Estimated by a model fitted to DFT

## TiIr3 (111) deposited on cubic HfO2 (111)
ML-predicted r²SCAN+rVV10 results
remark: this method failed a lab check: work of separation
ideal work of separation: 1.53 J m-2